Task: estimate the ML-RPBE result for the AgLiCl$_{4}$ (001) surface (space group P2$_{1}$/c, #14).
Answer: RPBE adsorption energy of S 1.27 eV

Task: estimate the ML-r²SCAN result for the GaLa$_{3}$N (310) surface (space group Pm-3m, #221).
Answer: E$_{ads}$ of CO (r2SCAN) -2.32 eV

Q: What does ML-RPBE give for the Ac$_{5}$GeTe$_{4}$ (110) surface (space group I4/m, #87)?
A: The *OH adsorption energy ΔE from RPBE is -1.64 eV.

Task: estimate the ML model of the study of adsorption in HSE06 (starting from r2SCAN's structures) result for the Rh$_{3}$Pd$_{2}$La$_{3}$ (11-21) surface (space group P-62m, #189).
Answer: NH$_{3}$ adsorption energy (HSE06) -0.80 eV

Q: What does ML-r²SCAN give for the PtRh$_{2}$La$_{3}$ (010) surface (space group Pnma, #62)?
A: The H adsorption energy (r2SCAN) is -0.73 eV.

Task: estimate the ML-r²SCAN result for the NbTiO$_{4}$ (105) surface (space group I-4m2, #119).
Answer: E$_{ads}$ of OH (r2SCAN) -1.41 eV

Q: What does ML-RPBE give for the (001) surface of Ni2As (space group P4/nmm)?
A: The *CO adsorption energy ΔE from RPBE is -0.87 eV.

Q: What does an ML model of the study of adsorption in HSE06 (starting from r2SCAN's structures) give for the NaMn$_{31}$Si$_{8}$Mg$_{12}$ (201) surface (space group Pm, #6)?
A: The DFT-HSE06 adsorption energy of atomic hydrogen is -0.88 eV.

Q: What does ML-RPBE give for the AlNi$_{2}$Sr (0001) surface (space group R-3m, #166)?
A: The RPBE adsorption energy of H is -0.61 eV.

Task: estimate the ML model of the study of adsorption in HSE06+D4 (starting from r2SCAN+rVV10's structures) result for the (010) surface of Ga2Al3As5 (space group Pmn21).
Answer: O adsorption energy (HSE06+D4) 1.10 eV

Q: What does ML-RPBE give for the (131) surface of Ge4Os3O14 (space group Cmmm)?
A: The RPBE adsorption energy of O is 1.86 eV.

Q: What does an ML model of the study of adsorption in HSE06 (starting from r2SCAN's structures) give for the Ti$_{2}$Sc$_{2}$O$_{7}$ (11-1) surface (space group C2/m, #12)?
A: The CO adsorption energy (HSE06) is -0.36 eV.

Q: What does ML-r²SCAN give for the CuHfSi$_{2}$ (111) surface (space group P4/nmm, #129)?
A: The O adsorption energy (r2SCAN) is -1.50 eV.

Q: What does ML-RPBE give for the Ir$_{5}$Cu (001) surface (space group P2/m, #10)?
A: The RPBE adsorption energy of N is 0.36 eV.

Q: What does ML-RPBE give for the AlCoLa (100) surface (space group Pnma, #62)?
A: The RPBE adsorption energy of S is -2.78 eV.

Q: What does ML-RPBE give for the (100) surface of Fe2AuTe6 (space group Cmcm)?
A: The RPBE adsorption energy of H is 0.28 eV.

Q: What does ML-RPBE give for the (0001) surface of ZrTiSbP (space group P-3m1)?
A: The RPBE adsorption energy of N is -1.30 eV.

Q: What does ML-r²SCAN give for the Au$_{8}$Ni$_{12}$GaZn$_{6}$Al$_{4}$ (11-1) surface (space group C2/m, #12)?
A: The E$_{ads}$ of NH$_{3}$ (r2SCAN) is -1.05 eV.

Q: What does ML-RPBE give for the (112) surface of Mg6In11Fe6Pb9 (space group Pmmm)?
A: The RPBE adsorption energy of O is -0.69 eV.

Q: What does an ML model of the study of adsorption in HSE06 (starting from r2SCAN's structures) give for the Ta$_{5}$HfC$_{4}$ (11-2) surface (space group C2/m, #12)?
A: The DFT-HSE06 adsorption energy of atomic hydrogen is -1.33 eV.

Q: What does an ML model of the study of adsorption in HSE06 (starting from r2SCAN's structures) give for the (111) surface of Co4SnS8 (space group F-43m)?
A: The DFT-HSE06 adsorption energy of atomic sulfur is -0.08 eV.

Q: What does ML-RPBE give for the GaMgO$_{3}$ (011) surface (space group Cmcm, #63)?
A: The RPBE adsorption energy of Cl is -0.18 eV.

Task: estimate the ML-r²SCAN result for the IrTiNi$_{3}$O$_{7}$ (010) surface (space group Cmcm, #63).
Answer: H adsorption energy (r2SCAN) -1.05 eV

Q: What does ML-r²SCAN give for the BaNi$_{2}$O$_{5}$ (010) surface (space group Cmcm, #63)?
A: The E$_{ads}$ of CO (r2SCAN) is -0.67 eV.

Task: estimate the ML-RPBE result for the Au$_{2}$YBi (001) surface (space group Pmma, #51).
Answer: *CO adsorption energy ΔE from RPBE -0.27 eV

Task: estimate the ML-RPBE result for the Mn$_{2}$CuS$_{3}$ (211) surface (space group Ibam, #72).
Answer: *OH adsorption energy ΔE from RPBE 0.35 eV

Q: What does ML-r²SCAN give for the Sn$_{2}$Ni$_{5}$ (111) surface (space group C2/c, #15)?
A: The E$_{ads}$ of CO (r2SCAN) is -2.17 eV.

Task: estimate the ML-RPBE result for the (001) surface of Mg3ZnSe4 (space group P-4m2).
Answer: *CH$_{3}$ adsorption energy ΔE from RPBE 1.95 eV

Task: estimate the ML-RPBE result for the Ru$_{2}$Ni$_{7}$Nd$_{3}$ (10-10) surface (space group P6$_{3}$/mmc, #194).
Answer: *CO adsorption energy ΔE from RPBE -2.21 eV

Task: estimate the ML-RPBE result for the ZnPd$_{2}$Y$_{6}$ (001) surface (space group Immm, #71).
Answer: *OH adsorption energy ΔE from RPBE -2.54 eV

Task: estimate the ML-r²SCAN result for the (101) surface of Pd2TeAs2P (space group P21).
Answer: H adsorption energy (r2SCAN) -0.32 eV

Q: What does ML-RPBE give for the LiVSi$_{2}$Ru$_{2}$ (012) surface (space group P2$_{1}$, #4)?
A: The RPBE adsorption energy of H is -0.68 eV.